Surrogate-model predictions

compound & space group & case & method & remark & result \\
\hline
theta-Al2O3 & C2/m & Ga on Al's site next to Ta on Al's site & ML-predicted HSE06 & - & E$_{b}$ (positive = bound) for neutral pair from neutral constituents 0.15 eV \\
diamond-cubic C & Fd$\bar{3}$m, #227 & cadmium interstitial migration, neutral charge state & ML-predicted HSE06 & - & migration barrier 4.43 eV \\
monoclinic ordered Hf$_{0.5}$Zr$_{0.5}$O$_{2}$ & Pc, #7 & $\mathrm{Y_{Hf}}$–$\mathrm{N_{O}}$ complex, modeled as an ordered alloy & ML-HSE06 & shallow levels aren't counted & E(+3/+4) - E$_{VBM}$ 1.25 eV \\
monoclinic HfO$_{2}$ & - & $\mathrm{H_{i}}$–$\mathrm{Sn_{Hf}}$ complex & estimated HSE06 & shallow levels aren't counted & E(-3/-1) - E$_{VBM}$ 4.81 eV \\
hexagonal La$_{2}$O$_{3}$ & - & $\mathrm{H_{i}}$–$\mathrm{Sc_{La}}$ complex & ML-predicted HSE06 & - & E$_{b}$ (positive = bound) for ($\mathrm{Sc_{La}}$–$\mathrm{H_{i}}$) (q = +1) formed from $\mathrm{Sc_{La}}$ (q = 0) + $\mathrm{H_{i}}$ (q = +1) 0.43 eV \\
zircon-type HfSiO$_{4}$ & - & $\mathrm{Nb_{Si}}$–$\mathrm{Cu_{Si}}$ complex & ML-predicted HSE06 & - & E$_{b}$ (positive = bound) for ($\mathrm{Cu_{Si}}$–$\mathrm{Nb_{Si}}$) (q = +1) formed from $\mathrm{Cu_{Si}}$ (q = 0) + $\mathrm{Nb_{Si}}$ (q = +1) 0.35 eV \\
GaN & - & $\mathrm{Y_{Ga}}$–$\mathrm{C_{Ga}}$ complex & estimated HSE06 & - & E$_{b}$ (positive = bound) for Fermi energy at mid-gap 0.6 eV \\
2H-WS$_{2}$ & - & $\mathrm{K_{W}}$–$\mathrm{F_{S}}$ complex & ML-HSE06 & shallow levels aren't counted & E(-1/0) - E$_{VBM}$ 0.45 eV \\
GaP & - & $\mathrm{Si_{Ga}}$–$\mathrm{Mo_{Ga}}$ complex & ML-predicted HSE06 & - & E$_{b}$ (positive = bound) for ($\mathrm{Mo_{Ga}}$–$\mathrm{Si_{Ga}}$) (q = +2) formed from $\mathrm{Mo_{Ga}}$ (q = +1) + $\mathrm{Si_{Ga}}$ (q = +1) -0.25 eV \\
AlAs & - & nitrogen–vacancy pair moving on the arsenic sublattice, 1- charge state & surrogate HSE06 & - & migration barrier 2.6 eV \\
ZnO & - & $\mathrm{C_{O}}$–$\mathrm{Al_{Zn}}$ complex & estimated HSE06 & - & E$_{b}$ (positive = bound) for ($\mathrm{Al_{Zn}}$–$\mathrm{C_{O}}$) (q = +5) formed from $\mathrm{Al_{Zn}}$ (q = +1) + $\mathrm{C_{O}}$ (q = +4) -1.78 eV \\
fluorite CaF$_{2}$ & - & $\mathrm{Sc_{Ca}}$–$\mathrm{K_{Ca}}$ complex & estimated HSE06 & shallow levels aren't counted & E$_{CBM}$ - E(0/+1) 8.45 eV \\
alpha-quartz SiO$_{2}$ & - & $\mathrm{Li_{i}}$–$\mathrm{Sc_{Si}}$ complex & ML-predicted HSE06 & shallow levels aren't counted & E(0/+1) - E$_{VBM}$ 0.57 eV \\
wurtzite BeO & P6$_{3}$mc, #186 & carbon–vacancy pair moving on the oxygen sublattice, neutral charge state & ML-HSE06 & - & migration barrier 3.02 eV \\
4H-SiC & P63mc & Al on C's site next to F on C's site & ML-predicted HSE06 & shallow levels aren't counted & E(0/+1) - E$_{VBM}$ 1.46 eV \\
monoclinic ZrO$_{2}$ & - & $\mathrm{Be_{i}}$–$\mathrm{S_{O}}$ complex & surrogate HSE06 & shallow levels aren't counted & E(+2/+4) - E$_{VBM}$ 1.59 eV \\